Approximate values: calculated results with some random noise added.

For gold hopping between interstitial positions in hexagonal lanthanum sesquioxide (P-3m1, 1+ charge state), we find the approximate r²SCAN upper-bound estimate of the three-dimensional migration energy barrier to be about 1.6 eV.
Result for the (Sc_Al + S_N) complex in wurtzite aluminium nitride (P63mc) (remark: at or just beyond a band edge in HSE06), approximate r²SCAN level, (-1/0) charge transition level above the VBM: 5.2 eV.
Question: For the (Mo_In + Al_In) complex in bixbyite diindium trioxide, what is the (+1/+2) charge transition level below the CBM in approximate HSE06? Answer: 0.12 eV.
As for the (Ti_Si + O_C) complex in 4H-carborundum (P63mc), the binding energy of the complex (neutral pair from neutral constituents, energy released on pairing) with approximate HSE06 comes out at 1.62 eV.
In approximate r²SCAN, the impurity segregation energy (interface minus bulk AlAs) associated with B in place of Al or Ga at the interface of AlAs on GaAs(001) (1.56×10¹⁴ per cm²) is -0.17 eV.
Q: What is the approximate HSE06 binding energy of the complex (neutral pair from neutral constituents, energy released on pairing) for the (W_In + Ga_In) complex in bixbyite diindium trioxide? A: 0.6 eV.
Next is Al on Si's site next to Ge on Si's site in diamond cubic Si (Fd-3m), where approximate HSE06 puts the binding energy of the complex (Al_Si^{-1} + Ge_Si^{0} ⇌ (Al_Si–Ge_Si)^{-1}, energy released on pairing) at -0.16 eV.
Applied to the (O_i + F_O) complex in HfZrO4 (hafnium zirconate) (Pc, ordered alloy structure) (remark: the host may rearrange around F_O–O_i(0)), approximate HSE06 gives the binding energy of the complex (neutral pair from neutral constituents, energy released on pairing) as 3.2 eV.
Based on approximate HSE06, the impurity segregation energy (interface minus bulk Al0.25Ga0.75N) for Ge substituting for Al or Ga at the Al0.25Ga0.75N/GaN(0001) interface (2D concentration of 2.85×10¹⁴ atoms per cm²) is estimated at about 0.00 eV.
For C49-TiSi2 on Si(111), with segregated Te (remark: this method failed its lab check), we find the approximate r²SCAN with HSE06 band edges electron Schottky barrier to be about 0.04 eV.
